{"compound": "rhombohedral Mn2InCr3Se8(0001) surface", "space_group": "R-3m, #166", "system": "from the bulk band edges", "method": "ML-HSE06 hybrid DFT", "ionisation energy [eV]": 5.9}